Estimates, from a fitted model

# ML-estimated band gap E_g [eV]
LiGeSb = 0.53
ordered AlC2SBr0.5Cl0.5 = 3.5
InI2.82Br0.18 = 2.4
BiFeSeBr4 = 1.6
Sn2Ti4O9F2 = 2.5
La2TbBrO4 = 4.8
TlLaCaS3 = 2.7
OsNiSr2O6 = 0.62
Sn0.86Al0.14O2 = 4.1
MgBO2F = 8.2
Li2H6PtSe6 = 1.6
Cu0.2Ag0.8Cd2InSe4 = 1.1
Bi2Mg2Lu (P-3m1, trigonal) = 0.10
YNaRb2I6 = 3.7
Sr0.5Ba0.5Ag2SnSe4 = 1.3
NiH8N4Cl2 (C2/m, monoclinic) = 3.7
AgTlS2 = 1.3
Fe2Tl3Zr3Br21 = 2.0
Rb2P2SnSe6 = 2.0
Ba3SnMo2Se4O13 = 2.9
Ga2Sn0.94Ge0.06Se3 = 1.6
Cu2SnS0.9Te2.1 = 0.52
ZnSb2W0.2Mo0.8O7 = 3.2
Nb2BiBaO9 = 2.7